Machine-learning estimates, not calculations

* cubic BAs, pair made of arsenic-site oxygen and arsenic-site silicon: ML-predicted HSE06 complex binding energy (neutral pair from neutral constituents, > 0 is attractive) 1.3 eV
* hexagonal GaN, pair made of a chlorine interstitial defect and a lithium interstitial defect: ML-HSE06 complex binding energy (Fermi level at the conduction band minimum, > 0 is attractive) 0.92 eV
* HfSiO4 [I41/amd], Sn on Si's site next to a vacancy of Hf: estimated HSE06 complex binding energy ((Sn<sub>Si</sub>-Vac<sub>Hf</sub>)[0] formed from Sn<sub>Si</sub>[0] + Vac<sub>Hf</sub>[0], > 0 is attractive) 1.1 eV
* 2H-MoS<sub>2</sub> [P6<sub>3</sub>/mmc], pair made of molybdenum-site barium and molybdenum-site titanium: ML-estimated HSE06 complex binding energy (neutral pair from neutral constituents, > 0 is attractive) 1.13 eV
* diamond cubic Si [Fd-3m], interstitial C next to interstitial Mn: estimated HSE06 complex binding energy (Fermi level in the middle of the gap, > 0 is attractive) 2.13 eV
* zinc-blende GaAs [F-43m], P on Ga's site next to Sn on Ga's site: ML-estimated HSE06 complex binding energy ((P<sub>Ga</sub>-Sn<sub>Ga</sub>)[+1] formed from P<sub>Ga</sub>[0] + Sn<sub>Ga</sub>[+1], > 0 is attractive) 0.21 eV
* polar orthorhombic HfO<sub>2</sub> [Pca2<sub>1</sub>], pair made of oxygen-site carbon and hafnium-site iron: surrogate HSE06 complex binding energy ((C<sub>O</sub>-Fe<sub>Hf</sub>)[+5] formed from C<sub>O</sub>[+6] + Fe<sub>Hf</sub>[-1], > 0 is attractive) 1.95 eV
* 2H-WSe<sub>2</sub>, pair made of tungsten-site silicon and a vacant tungsten site: ML-predicted HSE06 complex binding energy ((Si<sub>W</sub>-Vac<sub>W</sub>)[-3] formed from Si<sub>W</sub>[-2] + Vac<sub>W</sub>[-1], > 0 is attractive) 0.06 eV